* film of tetragonal Ga2Te5(100) on rhombohedral LaAlO3(10-11), coincidence cell 2: ML-r²SCAN+rVV10 with HSE06 band edges barrier height for holes going from Ga2Te5 to LaAlO3 1.60 eV
* film of cubic MgO(100) on AlSe(0001) [P6_3/mmc]: ML-r²SCAN+rVV10 with HSE06 band edges barrier height for holes going from MgO to AlSe -0.68 eV
* film of trigonal SrSb2O6(11-20) on cubic CdTe(110): ML-r²SCAN+rVV10 with HSE06 band edges barrier height for holes going from SrSb2O6 to CdTe -3.07 eV
* P-4m2 AlInP2(112) [zincblende (110)] on F-43m ScNiSb(110), fit 2: ML-r²SCAN+rVV10 with HSE06 band edges barrier height for holes going from AlInP2 to ScNiSb -1.16 eV